These calculated values have been blurred a little, so none is exact

cuprite Cu₂O, B diffusing interstitially, 1+ charge state by approximate r²SCAN (remark: The r2SCAN search in the smaller supercell gave a path whose top lies 0.4 eV above this path's highest saddle in that same cell; At the lowest form or the saddle a carrier is only weakly bound, and spreads over much of the supercell; The lowest form's or the saddle's largest moves, in the smaller cell and then in HSE06, add up to over 0.8 Å, so HSE06's value is less sure) => Em (3D) 1.63 eV
TiO2 (space group P42/mnm), Cl migration by the interstitial mechanism, rutile, charge -1 by approximate r²SCAN (remark: r2SCAN's barrier changed by +0.42 eV from the smaller supercell to the larger, so it may not be converged in the cell's size; In r2SCAN another form that isn't compact lies up to 0.5 eV below the one that the barrier counts from) => Em (3D) 1.73 eV
wurtzite AlN, O diffusing interstitially, 2- charge state by approximate r²SCAN => migration energy in the (0 0 1) plane 1.08 eV
Ga2O3 (space group C2/m), Sb migration by the interstitial mechanism, β-phase, charge +5 by approximate r²SCAN (remark: r2SCAN's barrier changed by +0.42 eV from the smaller supercell to the larger, so it may not be converged in the cell's size; In r2SCAN a form with the displaced host atom further from the guest, or the host further rearranged, lies up to 0.7 eV below the lowest compact form; The r2SCAN search in 90 sites also met a path whose top is at only about 1.3 eV) => migration energy along [0 0 1] 2.09 eV